| crystal | space group | system | functional | remark | result |
|---|---|---|---|---|---|
| Mg2Ca4Ba | No. 65 | - | ML-r²SCAN | - | plasma frequency 3.16 eV |
| amorphous La72Lu28 oxide | - | - | ML-r²SCAN | a learned potential made the glass | dielectric constant κ (static) 23.1 |
| LaTl on amorphous HfO2 | - | - | ML-r²SCAN | a learned potential made the glass | unrelaxed W_ad 2.63 J/m^2 |
| C2H14N6O6P2Zn | No. 43 | - | ML-r2SCAN+rVV10 | - | elastic shear modulus 10.9 GPa |
| Y3Zr3Sn2Rh2O6 | P-62m | - | ML-r²SCAN | - | plasma frequency 3.17 eV |
| amorphous As19Ge21Se51S9 | - | - | ML-r2SCAN+D3 | a learned potential made the glass | energy of formation per atom -0.12 eV per atom |
| IrZn24Sb15 | No. 148 | - | ML-HSEsol | - | formation energy from the elements -0.05 eV per atom |
| CaP2O6 | No. 162 | neutral vacancy on the O sublattice, oxygen chemical potential at its upper limit | ML-HSE | - | formation energy 5.09 eV |
| Mg2Cr3ZrS8 | R-3m | - | ML-r²SCAN | without LO-TO splitting | highest-frequency Γ mode without LO–TO splitting 373 cm⁻¹ |
| non-crystalline Ge14Ga22Si64 | - | - | ML-r2SCAN with HSE06's shift | a learned potential made the glass; this method failed a lab check | predicted Tauc band gap 1.17 eV |
| Ba6N2Te3 | R-3c | - | ML-r²SCAN | - | optical permittivity ε_opt 6.12 |
| (110)-oriented Pt2LaAs2 surface | No. 139 | - | ML-r²SCAN | - | vacuum work function 3.81 eV |
| (10-10)-oriented VIn2NaN4 surface | No. 152 | - | ML-r²SCAN | - | surface energy σ 1.31 J/m^2 |
| (100)-oriented Ni2VMo3 surface | No. 42 | - | ML-r²SCAN | - | vacuum work function 4.64 eV |
| (100)-oriented GaRhP surface | No. 62 | - | ML-r²SCAN | - | vacuum work function 4.82 eV |
| Cs2Sn2Se3 | I213 | - | ML-HSE | - | predicted band gap 1.70 eV |